Q: What does ML-r²SCAN+rVV10 give for Cmcm Nb2B3(010) on R-3 CaPdF6(10-11) (remark: this method failed a lab check)?
A: The work of separation (WoS) is 5.43 J/m2.

Q: What does ML-r2SCAN meta-GGA give for Ca2MgGe (P4/mmm)?
A: The plasma frequency is 3.92 eV.

Q: What does ML-r2SCAN meta-GGA give for YSc3Mg3(11-20) (P6_3/m)?
A: The ΔE_OH* (r2SCAN) is -2.82 eV.

Q: What does ML-r2SCAN meta-GGA give for Nb4Co3WC6 (P-6)?
A: The modulus of rigidity (G) is 163 GPa.

Task: estimate the ML-r²SCAN+rVV10 result for Ca2ZrZnSe2S3 (P1) (at 300 K).
Answer: isotopically pure κ_ph 1.66 W/m·K

Task: estimate the ML-r²SCAN+U result for FrMnMo2O8(001) (C2/m) (from the bulk band edges).
Answer: ionization potential 4.98 eV

Q: What does ML-r2SCAN meta-GGA give for the (21-30) surface of HfZr2Nb2Al3VC3 (P63mc)?
A: The ΔE_CO* (r2SCAN) is -2.47 eV.

Q: What does ML-r²SCAN with HSE06 band edges give for interstitial C in SiC (Pm-3n) (in the growth that favours it most) (remark: further charges may be stable)?
A: The defect formation energy at mid-gap is 5.10 eV.

Task: estimate the ML-r²SCAN+rVV10 result for Ba4Zn3Au2Se8 (P3m1).
Answer: formation energy from the elements -1.36 eV atom⁻¹

Q: What does ML-r2SCAN meta-GGA give for BiZnInF6 (P312)?
A: The hole mass is 1.96 m_e.

Task: estimate the ML-r2SCAN meta-GGA result for HfNi8 (I4/mmm).
Answer: bulk modulus B 206 GPa

Task: estimate the ML-r²SCAN with HSE06's shift result for amorphous Se-C (15 at.% C, balance Se) (remark: a learned potential made the glass; this method failed a lab check).
Answer: predicted Tauc band gap 1.62 eV

Q: What does ML-r2SCAN meta-GGA give for FeSn on AlSb(110)?
A: The interface energy per unit area is 1.36 J/m2.

Task: estimate the ML-r2SCAN meta-GGA result for amorphous Mo-B-W (17 at.% B and 8 at.% W, balance Mo) (remark: a learned potential made the glass).
Answer: energy of formation from the elements 0.17 eV atom⁻¹

Task: estimate the ML model of a learned potential result for amorphous silicon aluminum magnesium oxide (Al/(Si+Al+Mg) = 0.28, Mg/(Si+Al+Mg) = 0.12).
Answer: mass density (ρ) 2.41 g/cc

Task: estimate the ML-r2SCAN meta-GGA result for VZn3 on GaN(0001).
Answer: interface energy per unit area 1.25 J/m2